Estimated by a model fitted to DFT

With surrogate r²SCAN+rVV10, we obtain for CaBr2(110) grown on cubic GaN(110) a work of separation of 0.5 J/m².
Calculations on Fm-3m NbC(100) on Fd-3m Bi2Ru2O7(100) with surrogate r²SCAN+rVV10 yield a work of separation of 1.7 J/m².
With surrogate r²SCAN+rVV10, we obtain for V(110) on a MoSi-terminated Mo3Si(001) substrate (remark: this method has passed no lab check, and failed one on pairs that react) a work of separation of 5 J/m².
Calculations on V5Si3(100) grown on Bi2MgO6(100) with surrogate r²SCAN+rVV10 (remark: this method failed a lab check: work of separation) yield a work of separation of 5.7 J/m².
Calculations on TaSi2(0001) grown on LaSeF(0001) with surrogate r²SCAN+rVV10 (remark: this method failed a lab check: work of separation) yield a work of separation of 1.3 J/m².
With surrogate r²SCAN+rVV10, we obtain for I4/mcm Ni2B(101) on Im-3m Li(110) a work of separation of 2.8 J/m².
With surrogate r²SCAN+rVV10, we obtain for Pd(100) grown on AgAlS2(110) (remark: this method failed a lab check: work of separation) a work of separation of 1.9 J/m².
Calculations on TaAs2(10-1) grown on PtSi(101) with surrogate r²SCAN+rVV10 yield a work of separation of 1.6 J/m².
With surrogate r²SCAN+rVV10, we obtain for YMg(100) grown on Zr5Si3(10-10) a work of separation of 2.6 J/m².
With surrogate r²SCAN+rVV10, we obtain for Pd(001) on a B2O3(01−11) substrate (remark: this method failed a lab check: a work of adhesion's change between two substrates) a work of separation of 0.5 J/m².
Calculations on NaYS2(0001) grown on RbLuS2(0001) with surrogate r²SCAN+rVV10 yield a work of separation of 1.2 J/m².
Calculations on YB12(111) grown on Rh(111) with surrogate r²SCAN+rVV10 yield a work of separation of 6 J/m².